Compound  Symmetry  Case  Theory  Result
SiAs2Se5  P21/c  at a temperature of 300 K  ML-r2SCAN+rVV10  lattice thermal conductivity κ_pure of isotopically pure material 0.88 W m-1 K-1
Fr10InGaTe8  I222  at 300 K  ML-r2SCAN+rVV10  lattice thermal conductivity κ_pure of isotopically pure material 0.240 W m-1 K-1
K2LiTiTlH2S5  P-4  -  ML-DFT-r2SCAN  direction-averaged phonon thermal conductivity of the isotopically pure crystal at room temperature from the Boltzmann transport equation with r2SCAN 0.50 W m-1 K-1
CaDyO(BO3)  Pnma  at a temperature of 300 K  ML-DFT-r2SCAN  lattice thermal conductivity κ_pure of isotopically pure material 4.0 W m-1 K-1
SiTeSe  I212121  temperature: 300  ML-r2SCAN+rVV10  direction-averaged phonon thermal conductivity of the isotopically pure crystal at room temperature from the Boltzmann transport equation with r2SCAN 3.3 W m-1 K-1
Mn2(TeO4)3  R-3  at a temperature of 300 K  ML-r2SCAN+U  lattice thermal conductivity κ_pure of isotopically pure material 9.6 W m-1 K-1
Al11S15N  P1  -  ML-DFT-r2SCAN  direction-averaged phonon thermal conductivity of the isotopically pure crystal at room temperature from the Boltzmann transport equation with r2SCAN 9.3 W m-1 K-1
Mg2CAlO5  Ima2  at a temperature of 300 K  ML-r2SCAN+U  lattice thermal conductivity κ_pure of isotopically pure material 8.5 W m-1 K-1
CoIrBO6  P-31c  at a temperature of 300 K  ML-r2SCAN+U  lattice thermal conductivity κ_pure of isotopically pure material 8.9 W m-1 K-1
LaHfNbO6  Cm  at a temperature of 300 K  ML-DFT-r2SCAN  lattice thermal conductivity κ_pure of isotopically pure material 2.77 W m-1 K-1
Na2Li2TmHf2N5  P21/m  at a temperature of 300 K  ML-DFT-r2SCAN  lattice thermal conductivity κ_pure of isotopically pure material 7.3 W m-1 K-1
Ca22Al6Zn3In2Ge3P30  P1  -  ML-DFT-r2SCAN  direction-averaged phonon thermal conductivity of the isotopically pure crystal at room temperature from the Boltzmann transport equation with r2SCAN 1.95 W m-1 K-1
Ti3PbO8  P2  at a temperature of 300 K  ML-DFT-r2SCAN  lattice thermal conductivity κ_pure of isotopically pure material 5.2 W m-1 K-1
LiSnPS4  P21/c  at a temperature of 300 K  ML-DFT-r2SCAN  lattice thermal conductivity κ_pure of isotopically pure material 0.61 W m-1 K-1
CdGeAsP  Cc  at a temperature of 300 K  ML-r2SCAN+rVV10  lattice thermal conductivity κ_pure of isotopically pure material 9.0 W m-1 K-1
MgThSe3  Cmcm  -  ML-r2SCAN+rVV10  direction-averaged phonon thermal conductivity of the isotopically pure crystal at room temperature from the Boltzmann transport equation with r2SCAN 1.53 W m-1 K-1
BeP2O6  C2/c  at 300 K  ML-DFT-r2SCAN  lattice thermal conductivity κ_pure of isotopically pure material 8.2 W m-1 K-1
Te3Si  P-4m2  temperature: 300  ML-DFT-r2SCAN  direction-averaged phonon thermal conductivity of the isotopically pure crystal at room temperature from the Boltzmann transport equation with r2SCAN 3.06 W m-1 K-1
Cu2CdGeTe3Se  Cm  at a temperature of 300 K  ML-r2SCAN+rVV10  lattice thermal conductivity κ_pure of isotopically pure material 4.2 W m-1 K-1
V3CdGa3SeO15  P-1  -  ML-DFT-r2SCAN  direction-averaged phonon thermal conductivity of the isotopically pure crystal at room temperature from the Boltzmann transport equation with r2SCAN 1.99 W m-1 K-1
PrB2S4Br  P-1  at a temperature of 300 K  ML-DFT-r2SCAN  lattice thermal conductivity κ_pure of isotopically pure material 1.62 W m-1 K-1
DySn12Te3PS13  P222  -  ML-r2SCAN+rVV10  direction-averaged phonon thermal conductivity of the isotopically pure crystal at room temperature from the Boltzmann transport equation with r2SCAN 0.70 W m-1 K-1
CaMg3Ga6As10  P-1  -  ML-DFT-r2SCAN  direction-averaged phonon thermal conductivity of the isotopically pure crystal at room temperature from the Boltzmann transport equation with r2SCAN 2.46 W m-1 K-1
K3ZnCu2As2Se3S5  R3  at 300 K  ML-DFT-r2SCAN  lattice thermal conductivity κ_pure of isotopically pure material 0.43 W m-1 K-1
LaAgTe2  Cm  at 300 K  ML-DFT-r2SCAN  lattice thermal conductivity κ_pure of isotopically pure material 0.87 W m-1 K-1
α-thorium chloride  -  at a temperature of 300 K  ML-r2SCAN+rVV10  lattice thermal conductivity κ_pure of isotopically pure material 1.86 W m-1 K-1
NaInTe2  I4/mcm  -  ML-DFT-r2SCAN  direction-averaged phonon thermal conductivity of the isotopically pure crystal at room temperature from the Boltzmann transport equation with r2SCAN 0.77 W m-1 K-1
BaNi2BeO4  P-1  -  ML-DFT-r2SCAN  direction-averaged phonon thermal conductivity of the isotopically pure crystal at room temperature from the Boltzmann transport equation with r2SCAN 3.4 W m-1 K-1
Pr2TeS2  P-3m1  -  ML-DFT-r2SCAN  direction-averaged phonon thermal conductivity of the isotopically pure crystal at room temperature from the Boltzmann transport equation with r2SCAN 3.7 W m-1 K-1
Zr2NiOsSb2  Pm  temperature: 300  ML-DFT-r2SCAN  direction-averaged phonon thermal conductivity of the isotopically pure crystal at room temperature from the Boltzmann transport equation with r2SCAN 13.6 W m-1 K-1
NaNd3Ge4O13  P-1  -  ML-DFT-r2SCAN  direction-averaged phonon thermal conductivity of the isotopically pure crystal at room temperature from the Boltzmann transport equation with r2SCAN 1.52 W m-1 K-1
Li4MoO5  P-1  at a temperature of 300 K  ML-DFT-r2SCAN  lattice thermal conductivity κ_pure of isotopically pure material 2.63 W m-1 K-1